Estimates, from a fitted model

For each compound: ML-estimated band gap energy [eV]; ML-estimated bulk modulus [gigapascals]; ML-estimated modulus of rigidity [GPa]; ML-estimated high-frequency dielectric constant; ML-estimated Debye temperature [K]
Rb5LaCl8, 6.8 16.1 7.6 2.4 170
MgSnRu, 0.29 109 61 19 340
SmVSe2O8, 2.7 62 37.8 4.6 360
LaBiMoO6, 3.1 84 35.9 4.9 300
Cs2Sn0.99Ga0.01I5.97 (Fm-3m), 1.3 10.6 5.1 4.6 98
MoN2, 1.5 333 186 15 740
Zn0.92Hg0.08S, 3.0 75 30.8 5.3 310
Cs0.25Rb0.75GdZnTe3, 2.0 21.0 12.5 6.5 150